Sr4P2O in I4/mmm; ML-r²SCAN+rVV10 and r²SCAN; highest infrared-active longitudinal optical mode frequency: 427 cm-1
Ti₂BaCs₈O₉ in P1̄; ML-r2SCAN; highest infrared-active longitudinal optical mode frequency: 737 cm-1
PrInTe3 in P21/m; ML-r²SCAN and r²SCAN+rVV10; highest infrared-active longitudinal optical mode frequency: 195 cm-1
NpInK₂O₆ in Fm3̄m; ML-r²SCAN and HSE06; highest infrared-active longitudinal optical mode frequency: 752 cm-1
C₃₀H₃₈N₆O₄ in P1̄; ML-PBEsol+U; highest infrared-active longitudinal optical mode frequency: 3281 cm-1
Li4Sr(LuO3)2 in Pnnm; ML-r2SCAN; highest infrared-active longitudinal optical mode frequency: 699 cm-1
BaCd₂O₃ in Cmc2₁; ML-r2SCAN; highest infrared-active longitudinal optical mode frequency: 526 cm-1
Sr₅CdO₆ in P6₃; ML-r2SCAN; highest infrared-active longitudinal optical mode frequency: 482 cm-1
Al₂Li₈S₇ in P1̄; ML-r²SCAN and HSE06; highest infrared-active longitudinal optical mode frequency: 556 cm-1
As₂S₂Se in R3̄m; ML-r²SCAN and r²SCAN+rVV10; highest infrared-active longitudinal optical mode frequency: 316 cm-1
SrGdMnCrO6 in P21; ML-r²SCAN+U and HSE06; highest infrared-active longitudinal optical mode frequency: 761 cm-1
Sr2(TlF2)(PF6)F2 in P-1; ML-r²SCAN and r²SCAN+rVV10; highest infrared-active longitudinal optical mode frequency: 878 cm-1